Estimates, from a fitted model

Columns: ML-estimated band gap [eV]; ML-estimated volume per atom V₀ [Å³]
In3RbS5 2.48, 26
Ba0.97Cd0.03CuSeF 2.97, 20
Rb4Mg(SiSe3)2 2.89, 31
KEr(SO4)2 (potassium erbium bis(sulfate)) 7.52, 13.5
Tl6Bi10Se21I6 0.92, 30
PtSe1.8O0.2 0.90, 19.8
Tl2NaBr2I 2.84, 34
Zn2Cd3Se3S2 2.26, 25
Sr2YTaS6 1.74, 23
SnSe0.98S0.02 0.88, 27
Pnma TcGeO4 1.69, 10.9
B2H6Se3O12 5.27, 10.6
NaGaTe2O6 4.18, 14.3
Al0.93Ga0.07As0.56Sb0.44 1.61, 25
Ga4.8Al0.2H5Br2 3.58, 18.8
Fe2VH3O6 1.62, 9.6
C222 BaNd2Ge3O10 4.72, 14.7
Rb2Cd3Ge2S8 2.94, 26
C2/m Cs2Cu2BS4 2.65, 25
In0.8Ni0.2TaO4 4.18, 11.8
ordered Zn0.5Cd0.5SiAs2 1.74, 22
NaBa1.95Sr0.05Ta3O10 3.77, 14.1
Cu0.8Pd0.2BiSCl2 1.12, 23
K2RbEuS3 1.84, 31
P42/mcm Cs2PdCu2S4 1.49, 25
ZnLu2Se4 1.86, 26
Co0.98In0.02O 2.88, 9.7
Nd3CuGeSe7 1.87, 24
Ga2SnTe 0.62, 29
Sb1.92Cu0.08S3 1.52, 24
MnH6C6BrNO4 2.88, 11.9
Al4Cu2Te7 2.07, 28